Calculated results with some random noise added

monoclinic hafnium oxide (space group P2₁/c, No. 14), lanthanum-silicon pair (La_Hf–Si_Hf)
functional: approximate HSE
binding energy (positive if they attract) (La_Hf(-1) + Si_Hf(0) → La_Hf–Si_Hf(-1)): 1.36 eV